Surrogate-model predictions

formula	space group	case	theory	remark	result
CaF2	Fm-3m	Pt migration by the interstitial mechanism, fluorite-type, charge 0	ML-predicted r2SCAN	-	migration barrier 1 eV
zincblende zinc(II) selenide	-	interstitial P diffusion, q=0	surrogate HSE06	-	migration barrier 0.79 eV
4H-silicon carbide	-	Zn_C-Ni_i complex	surrogate HSE06	-	pairing energy for (Zn_C–Ni_i)^0 formed from Zn_C^0 + Ni_i^0 (energy released on pairing) 1.76 eV
silicon-I	-	Al_Si-Au_Si complex	surrogate HSE06	-	pairing energy for (Al_Si–Au_Si)^-1 formed from Al_Si^-1 + Au_Si^0 (energy released on pairing) 0.71 eV
IGZO	P2/m	Ag_In-Nb_Zn complex, an ordered alloy	estimated HSE06	-	pairing energy for (Ag_In–Nb_Zn)^+1 formed from Ag_In^-2 + Nb_Zn^+3 (energy released on pairing) 1.97 eV
3C-gallium(III) phosphide	-	Lu_Ga-Ta_Ga complex	ML-predicted HSE06	-	pairing energy for neutral defects (energy released on pairing) 0.16 eV
monoclinic ZrO2	P21/c	P on Zr's site next to interstitial F	ML-predicted HSE06	shallow levels aren't counted	donor ionization energy (+1/0) 4.17 eV
wurtzite aluminum nitride	P63mc	Ta_Al-Fe_i complex	surrogate HSE06	-	pairing energy for (Ta_Al–Fe_i)^-1 formed from Ta_Al^-1 + Fe_i^0 (energy released on pairing) 1.22 eV
zincblende indium(III) phosphide	-	Cl_P-Ni_i complex	estimated HSE06	shallow levels aren't counted	trap depth Ec − Et (+2/+1) 0.33 eV
sinoite (disilicon dinitride oxide)	-	Ca_Si-Sn_Si complex	ML-HSE06	shallow levels aren't counted	acceptor ionization energy (0/-1) 1.87 eV
garnet Y3Al5O12	-	interstitial Mo diffusion, q=+2	ML-estimated r2SCAN	-	migration barrier 1.24 eV
rutile (titania)	-	Sn_Ti-Sr_Ti complex	estimated HSE06	-	pairing energy for (Sn_Ti–Sr_Ti)^0 formed from Sn_Ti^0 + Sr_Ti^0 (energy released on pairing) 0.03 eV
rhombohedral lithium tantalate	-	interstitial Na diffusion, q=+1	ML-r2SCAN	-	migration barrier 1.56 eV
monoclinic hafnium dioxide	-	vacancy-mediated C diffusion on the O sublattice, q=-2	ML-estimated r2SCAN	-	migration barrier 3.24 eV
2H-tungsten disulphide	P63/mmc	Na_W-H_i complex	ML-predicted HSE06	shallow levels aren't counted	trap level Et − Ev (-1/-2) 0.57 eV
wurtzite GaN	P63mc	Se on N's site next to interstitial Li	estimated HSE06	-	pairing energy for neutral defects (energy released on pairing) -0.35 eV
hexagonal boron nitride	-	interstitial Pt diffusion, q=+2	ML-predicted HSE06	-	migration barrier 0.69 eV
rutile GeO2	P42/mnm	K on Ge's site next to interstitial Na	surrogate HSE06	shallow levels aren't counted	trap level Et − Ev (-1/-2) 1.48 eV
theta-aluminium oxide	-	Mo_Al-Be_i complex	ML-HSE06	shallow levels aren't counted	trap level Et − Ev (-1/-2) 6.52 eV
bixbyite scandium(III) oxide	-	vacancy-mediated Li diffusion on the Sc sublattice, q=-5	ML-predicted r2SCAN	-	migration barrier 1.84 eV
α-quartz silicon dioxide	P3221	Nb_Si-V_Si complex	surrogate HSE06	-	pairing energy for neutral defects (energy released on pairing) 4.75 eV
antiferrodistortive strontium titanium oxide	-	N_O-K_i complex	estimated HSE06	shallow levels aren't counted	trap level Et − Ev (+4/+3) 1.44 eV
beta-silicon nitride	P63/m	P_Si-S_N complex	ML-HSE06	shallow levels aren't counted	trap level Et − Ev (+2/0) 2.56 eV
wurtzite zinc(II) oxide	P63mc	Cu_Zn-Cu_Zn complex	ML-HSE06	shallow levels aren't counted	acceptor ionization energy (0/-1) 2.5 eV